Surrogate-model predictions

Q: What does ML-predicted HSE06 give for the nearest-neighbour configuration of the C interstitial and Li at a site normally held by Hf in HfZrO4 (Pc) (an ordered alloy) (remark: shallow levels aren't counted)?
A: The charge transition level (+1/-1) below the conduction band minimum is 1.76 eV.

Q: What does ML-HSE06 give for carbon on the silicon site paired with hydrogen replacing a silicon atom in SiGe, ordered as zinc blende (the real alloy is random)?
A: The binding energy (positive if they attract) (C_Si(0) + H_Si(-3) → C_Si–H_Si(-3)) is -0.09 eV.

Q: What does ML-predicted HSE06 give for Ta substituting for Si next to an interstitial C atom in beta-Si3N4?
A: The binding energy (positive if they attract) (Ta_Si(0) + C_i(-2) → Ta_Si–C_i(-2)) is 1.8 eV.

Q: What does ML-HSE06 give for the Ag_Ga-V_Ga pair in β-Ga2O3 (remark: shallow levels aren't counted)?
A: The +2/+1 level relative to the VBM is 0.43 eV.

Q: What does surrogate HSE06 give for a nearest-neighbor pair of a gallium atom occupying a beryllium site and barium in place of one beryllium atom in wurtzite BeO (P63mc)?
A: The defect-pair binding energy for Ba_Be(-2) + Ga_Be(-1) → Ba_Be–Ga_Be(-3) is 0.82 eV.

Task: estimate the surrogate r2SCAN result for mobile interstitial Hf in charge state +4 in rhombohedral LaAlO3.
Answer: rate-limiting migration barrier 3.28 eV

Task: estimate the surrogate HSE06 result for a single O interstitial as a nearest neighbour of one La atom in place of a host Ga atom in wurtzite GaN (P63mc).
Answer: complex binding energy with E_F at the conduction band's bottom 0.8 eV

Q: What does estimated HSE06 give for a complex of Al incorporated on the Zn sublattice and the vanadium interstitial in zinc oxide (ZnO) (remark: shallow levels aren't counted)?
A: The trap level Et − Ev (4+/3+) is 0.8 eV.

Q: What does estimated HSE06 give for interstitial Mn paired with Hf occupying one Al site at nearest-neighbour distance in wurtzite AlN?
A: The equilibrium binding energy at the conduction band's bottom is 1.26 eV.

Task: estimate the ML-HSE06 result for a nearest-neighbor pair of tellurium replacing a nitrogen atom and carbon on the nitrogen site in Si2N2O (Cmc21) (remark: shallow levels aren't counted).
Answer: distance of the +1/0 level below the conduction band 4.57 eV

Task: estimate the surrogate HSE06 result for a single F atom replacing O as a nearest neighbour of the Ti_Ge substitutional defect in rutile GeO2.
Answer: binding energy (Fermi level at mid-gap) 0.12 eV

Q: What does surrogate HSE06 give for the nearest-neighbour configuration of substitutional Au on the C site and O on the C sublattice in C (Fd-3m) (remark: shallow levels aren't counted)?
A: The energy of the -2/-3 transition above the valence band top is 4.99 eV.

Task: estimate the estimated HSE06 result for F in an interstitial position complexed with vanadium in an interstitial position in 4H-SiC (P6_3mc, No. 186).
Answer: pair binding energy (energy cost of separating the pair) for F_i^{-} + vanadium_i^{0} ⇌ (F_i–vanadium_i)^{-} 0.74 eV

Q: What does ML-HSE06 give for the nearest-neighbour pair of one Al atom in place of a host Mo atom and the Ti_Mo substitutional defect in bulk 2H-MoS2?
A: The complex binding energy, Al_Mo(-2) + Ti_Mo(-1) → Al_Mo–Ti_Mo(-3) is -0.38 eV.

Q: What does ML-predicted HSE06 give for an extra, interstitial fluorine atom beside a Te_O substitution in polar orthorhombic HfO2?
A: The binding energy (positive if they attract) (Te_O(-2) + F_i(-1) → Te_O–F_i(-3)) is 0.61 eV.

Q: What does ML-HSE06 give for the +1 state of Br_Te + V_Te complex in zinc-blende ZnTe?
A: The rate-limiting migration barrier is 2.03 eV.

Task: estimate the estimated HSE06 result for W atom at an interstitial site [+3] in HfSiO4 (zircon-type).
Answer: long-range migration barrier 1.06 eV

Q: What does estimated HSE06 give for a vacant O site and the S-on-O substitution on neighbouring sites in m-ZrO2?
A: The energy lowering upon pairing, S_O(0) + v_O(+1) → S_O–v_O(+1) is 0.57 eV.

Q: What does surrogate HSE06 give for the nearest-neighbour configuration of the O interstitial and interstitial Li in α-quartz SiO2?
A: The complex binding energy for total charge 0 is 1.67 eV.

Q: What does estimated HSE06 give for a complex of the Mg-on-Sn substitution and a single N atom replacing O at nearest-neighbour separation in rutile SnO2 (P42/mnm)?
A: The neutral binding energy is 1.71 eV.

Task: estimate the estimated HSE06 result for P on As's site next to Sb on Ga's site in zinc-blende GaAs (F-43m).
Answer: complex binding energy with E_F at the conduction band's bottom 0.27 eV

Task: estimate the surrogate HSE06 result for the first-neighbour pair formed by a single Hf atom replacing Ge and the Ge monovacancy in germanium (remark: shallow levels aren't counted).
Answer: E_C − ε(0/-1) 0.67 eV

Task: estimate the surrogate HSE06 result for Be on In's site next to a vacancy of In in bixbyite In2O3 (Ia-3) (remark: shallow levels aren't counted).
Answer: charge transition level (+2/+1) below the conduction band minimum 2.02 eV

Q: What does ML-HSE06 give for the Al_W substitutional defect immediately neighbouring substitutional Ge on the W site in bulk 2H-WS2?
A: The complex binding energy for total charge -2 is -0.11 eV.

Task: estimate the ML-predicted HSE06 result for Nb on Ce's site next to Y on Ce's site in fluorite CeO2.
Answer: binding energy (positive if they attract) (Nb_Ce(+1) + Y_Ce(0) → Nb_Ce–Y_Ce(+1)) 0.46 eV

Task: estimate the ML-predicted HSE06 result for a complex of substitutional La on the Ti sublattice and Li in place of one Ti atom in anatase TiO2 (I41/amd).
Answer: binding energy evaluated at the host's own trapped hole's level 0.45 eV

Q: What does ML-predicted HSE06 give for diffusing Cr interstitials in charge state +2 in zinc-blende CdTe?
A: The migration energy is 0.58 eV.

Task: estimate the ML-predicted HSE06 result for a single Se vacancy immediately neighbouring Ga on the Se sublattice in zinc-blende ZnSe.
Answer: binding energy (positive if they attract) (Fermi level at the valence band's top) -0.58 eV

Task: estimate the ML-estimated HSE06 result for a complex of As-site N and vanadium in an interstitial position in B3 aluminum arsenide.
Answer: E_bind (positive = bound) for N_{As}^0 + vanadium_{i}^0 + e⁻ → (N_{As}–vanadium_{i})^- 0.69 eV

Q: What does ML-HSE06 give for tantalum on the gallium site paired with an extra, interstitial indium atom in InGaZnO4 (P2/m) (an ordered alloy) (remark: shallow levels aren't counted)?
A: The E_C − ε(+3/+2) is 0.33 eV.

Q: What does ML-r2SCAN give for Se interstitial in the +6 charge state in Y2O3 (Ia-3) (bixbyite)?
A: The energy barrier for diffusion (excluding formation) is 2.47 eV.

Task: estimate the surrogate HSE06 result for As on O's site next to a vacancy of Al in alpha-Al2O3 (R-3c) (remark: shallow levels aren't counted).
Answer: +5/+4 charge-state transition energy above the VBM 0.33 eV